Surrogate-model predictions for possibly hypothetical materials:

ML-r²SCAN+U run on Mg5Mn2Pd2Au2O16 (space group Imm2, orthorhombic) finished: effective mass of a hole (m*h) = 4.1 mₑ
an ML model of a calculation of effective masses (r²SCAN on HSE06's structure, without spin-orbit coupling) run on Ag2MgSiO4 (space group Pca21, orthorhombic) finished: direction-averaged hole mass = 4.8 mₑ
ML-r²SCAN+rVV10 run on Cs4Ba2SrAl2Ge2P8 (space group P-1) finished: effective mass of a hole (m*h) = 2.06 mₑ
ML-r²SCAN+rVV10 run on C9H19O4PSi (space group P21) finished: effective mass of a hole (m*h) = 11.9 mₑ
ML-r2SCAN run on PbZnMnF6 (space group R-3, rhombohedral) finished: effective mass of a hole (m*h) = 10.7 mₑ
ML-r²SCAN+U run on Ca2TiMoO6 (space group C2/m, monoclinic) finished: effective mass of a hole (m*h) = 4.6 mₑ
ML-r2SCAN run on α-pentalithium gallate finished: effective mass of a hole (m*h) = 6.8 mₑ
ML-r²SCAN+rVV10 run on VGa2I4Br (space group Pna21, orthorhombic) finished: effective mass of a hole (m*h) = 1.23 mₑ
ML-r2SCAN run on Ca2NdSbO6 (space group P3, trigonal) finished: effective mass of a hole (m*h) = 6.4 mₑ
ML-r²SCAN+rVV10 run on Sr2GeSe4 (space group R3m, rhombohedral) finished: effective mass of a hole (m*h) = 1.03 mₑ
ML-r²SCAN+U run on Ca4V3O7 (space group Immm, orthorhombic) finished: effective mass of a hole (m*h) = 8.1 mₑ
ML-r2SCAN run on KC2N3 (space group P21/c) finished: effective mass of a hole (m*h) = 16.5 mₑ
ML-r²SCAN+rVV10 run on CsTlVS3 (space group P-1) finished: effective mass of a hole (m*h) = 4.0 mₑ
ML-r²SCAN+U run on LuMo16O44 (space group P1) finished: effective mass of a hole (m*h) = 4.6 mₑ
ML-r2SCAN run on K4Hf3V3O12Cl (space group P-43n, cubic) finished: effective mass of a hole (m*h) = 21.7 mₑ
ML-r2SCAN run on AgAlSiO4 (space group I-4, tetragonal) finished: effective mass of a hole (m*h) = 7.0 mₑ
ML-r²SCAN+rVV10 run on Dy10H10O12Be2 (space group P21/c, monoclinic) finished: effective mass of a hole (m*h) = 1.40 mₑ
ML-r²SCAN+U run on Ba3O4F2 (space group P21) finished: effective mass of a hole (m*h) = 7.3 mₑ
ML-r²SCAN+rVV10 run on LiRb3U3O8 (space group R-3m, rhombohedral) finished: effective mass of a hole (m*h) = 10.1 mₑ
ML-r2SCAN run on CsCaAsO4 (space group C2, monoclinic) finished: effective mass of a hole (m*h) = 8.4 mₑ
ML-r²SCAN+rVV10 run on Cs4Tl2CdGe3Cl18 (space group P21/m, monoclinic) finished: effective mass of a hole (m*h) = 2.28 mₑ
ML-r²SCAN+rVV10 run on C4H8I4O2Te (space group Pm-3m, cubic) finished: effective mass of a hole (m*h) = 0.95 mₑ
ML-r²SCAN+U run on Sr7Cu8ZnO16 (space group Fmm2, orthorhombic) finished: effective mass of a hole (m*h) = 0.78 mₑ
ML-r²SCAN+rVV10 run on Ca7TeBr12 (space group R-3) finished: effective mass of a hole (m*h) = 3.22 mₑ